ML-PBEsol gives the (123̄2) face of In₆HgCu₆SrS₁₄ in R3̄ an ionization energy of 4.9 eV. ML-r2SCAN+rVV10 predicts that the (011̄2) face of CoLaO₃ in R3̄c has an ionization energy of 4.6 eV. ML-r2SCAN predicts that the (120) face of Ca₂B₈O₁₅ in P1̄ has an ionization energy of 6.8 eV. ML-r2SCAN gives the (110) face of ordered CdSe₀.₅S₀.₅ in I4̄2d an ionization energy of 6.1 eV. ML-r2SCAN predicts that the (112̄0) face of In₄CdSb₄Te in R3m has an ionization energy of 4.9 eV. ML-r2SCAN+rVV10 gives the (101) face of LiSbSe₂ in Pnma an ionization energy of 5.1 eV. ML-r2SCAN gives the (101) surface of CaSb2Se2F4 in I4/mmm an ionization energy of 5.3 eV. ML-r2SCAN predicts that the (311̄) face of Li₄Ca₃I₁₀ in C2/m has an ionization energy of 6.5 eV. ML-r2SCAN gives the (110) surface of Ca2SiO4 in P-42m an ionization energy of 5.1 eV. ML-r2SCAN gives the (100) face of SrNa₂BaCs₂O₄ in P2₁/c an ionization energy of 2.0 eV. ML-r2SCAN gives the (101̄) face of YO₄ in P1̄ an ionization energy of 5.6 eV. ML-r2SCAN predicts that the (0001) surface of InW(PO4)3 in R-3 has an ionization energy of 8.1 eV. ML-r2SCAN+rVV10 predicts that the (120) face of ordered CdTe₀.₂₅Se₀.₇₅ in Pmn2₁ has an ionization energy of 5.8 eV. ML-r2SCAN predicts that the (001) face of MgNaSb in P4/nmm has an ionization energy of 3.3 eV. ML-r2SCAN predicts that the (100) face of CdZn₁₅Sr₇O₂₃ in Pca2₁ has an ionization energy of 4.9 eV. ML-r2SCAN gives the (100) surface of CsLa3TaIn3O12 in P-1 an ionization energy of 4.3 eV.